compound  method  remark  hole barrier [eV]
WNi₄/CdTe(001) interface  ML-r²SCAN with HSE06 band edges  this method failed a lab check  0.7